# A fitted model's guesses for possibly hypothetical materials

ML-PBEsol run on HfTiN₂(001) slab (I4₁/amd) finished: WF = 2.48 eV
ML-r2SCAN run on O in the Cu matrix (T = 650 K) finished: intergranular segregation free energy = -0.83 eV
ML-r2SCAN+rVV10 run on In₀.₅Ga₀.₂₉Zn₀.₁₆Zr₀.₀₅O₁.₄₄₅ glass (remark: a learned potential made the glass) finished: Young's modulus (Y) = 108 GPa
ML-r2SCAN run on Fe3NiC (Pm-3m), (111) surface finished: E_surf = 2.17 J/m²
ML-r2SCAN run on TlCuO₂ (R3) finished: predicted bandgap = 0.15 eV
ML-r2SCAN with HSE06 band edges run on TiIr₃/F-terminated diamond (110) Schottky junction (remark: this method failed a lab check) finished: barrier height ΦBn = 1.04 eV
an ML model of a learned potential run on Al₀.₃₁La₀.₃Si₀.₂₅Ta₀.₁₄O₁.₇₆₅ glass finished: ρ_mass = 4.76 g cm⁻³
ML-r2SCAN run on CoZn₇ (Fm3̄m) finished: Drude plasma frequency = 5.62 eV
ML-r2SCAN+rVV10 run on Ca₅Bi₂O₂(110) slab (Cc) finished: E_surf = 0.80 J/m²
ML-r2SCAN run on BaPtSb(100) slab (Pmm2) finished: E_surf = 0.70 J/m²
ML-r2SCAN+rVV10 run on PbSe (110)/CsPbF₃ (100) interface (remark: this method failed a lab check) finished: work of separation = 0.44 J/m²
ML-r2SCAN run on Ca₃TiSi₂O₉(001) slab (P2₁/c) finished: ionisation energy = 6.11 eV
ML-r2SCAN run on amorphous ZrO₂ covered by crystalline Al₃Hf, with 7 interfacial O atoms per nm² (remark: a learned potential made the glass; this method failed a lab check) finished: EWF = 3.51 eV
ML-r2SCAN run on Ba₂Zn₃Ce₂N₆ (P2₁) finished: E_form = -0.88 eV atom⁻¹
ML-r2SCAN run on Zr₃Ir (C2/m) (remark: without LO-TO splitting) finished: highest-frequency Γ mode without LO–TO splitting = 200 cm⁻¹
ML-r2SCAN with HSE06 band edges run on Sn3O4 (P42/mbc), F on O's site, in the growth that favours it most (remark: further charges may be stable) finished: formation energy with the Fermi level at midgap = 0.56 eV